Estimates for ideal, clean interfaces

Pnma CoB(210) on Pm-3m SrTiO3(100) by ML-estimated r2SCAN+rVV10 (remark: this method failed a lab check: work of separation) -> W<sub>sep</sub> 1.52 J/m^2
tetragonal MgSiAs<sub>2</sub>(100) grown on trigonal MgBe<sub>2</sub>N<sub>2</sub>(0001) by ML-estimated r2SCAN+rVV10 -> W<sub>sep</sub> 0.8 J/m^2
3C-Ag(110) grown on hexagonal Y<sub>5</sub>Ge<sub>3</sub>(0001) by ML-estimated r2SCAN+rVV10 -> W<sub>sep</sub> 2.38 J/m^2
cubic BaNbO<sub>3</sub>(100) grown on 3C-Ag(110) by ML-estimated r2SCAN+rVV10 -> W<sub>sep</sub> 1.31 J/m^2
tetragonal ZrSiSe(001) grown on InSe(0001) [P6<sub>3</sub>/mmc] by ML-estimated r2SCAN+rVV10 (remark: this method failed a lab check: work of separation) -> W<sub>sep</sub> 0.25 J/m^2
cubic InP(111)B grown on rhombohedral KSmS<sub>2</sub>(0001) by ML-estimated r2SCAN+rVV10 -> W<sub>sep</sub> 0.46 J/m^2
trigonal Ta<sub>2</sub>C(01-11) grown on cubic C(110) by ML-estimated r2SCAN+rVV10 (remark: this method failed a lab check: work of separation) -> W<sub>sep</sub> 4.18 J/m^2
tetragonal Ta<sub>5</sub>Si<sub>3</sub>(101) grown on cubic PrB<sub>6</sub>(111) by ML-estimated r2SCAN+rVV10 -> W<sub>sep</sub> 3.01 J/m^2
rhombohedral B<sub>6</sub>As(10-11) grown on tetragonal CdZnTe<sub>2</sub>(112) [zincblende (110)] by ML-estimated r2SCAN+rVV10 -> W<sub>sep</sub> 1.69 J/m^2
Sb(0001) on Ti-ended Ti3AlC2(0001) (312 MAX structure) by ML-estimated r2SCAN+rVV10 (remark: this method has passed no lab check, and failed one on pairs that react) -> W<sub>sep</sub> 2.22 J/m^2
hexagonal Cd(0001) grown on monoclinic Cu<sub>6</sub>Sn<sub>5</sub>(001) by ML-estimated r2SCAN+rVV10 -> W<sub>sep</sub> 1.4 J/m^2
orthorhombic AgCuS(010) grown on cubic LiBr(110) by ML-estimated r2SCAN+rVV10 -> W<sub>sep</sub> 0.41 J/m^2
face-centered cubic Pd(100) grown on tetragonal HfH<sub>2</sub>(101) by ML-estimated r2SCAN+rVV10 -> W<sub>sep</sub> 4.03 J/m^2
face-centered cubic Au(111) grown on monoclinic MgGeO<sub>3</sub>(110) by ML-estimated r2SCAN+rVV10 (remark: this method failed a lab check: work of separation) -> W<sub>sep</sub> 0.65 J/m^2
orthorhombic V<sub>3</sub>B<sub>4</sub>(001) grown on body-centered cubic Na(110) by ML-estimated r2SCAN+rVV10 -> W<sub>sep</sub> 1.06 J/m^2
fcc Cu(111) grown on tetragonal AgAlS<sub>2</sub>(110) by ML-estimated r2SCAN+rVV10 (remark: this method failed a lab check: work of separation) -> W<sub>sep</sub> 1.28 J/m^2